Crystal  Space group  Case  Method  Remark  Transition level above valence band (+1/0) [eV]
MgO6SrTaY  #4  V_{O}  ML-r²SCAN with HSE06 band edges  further charges may be stable  4.3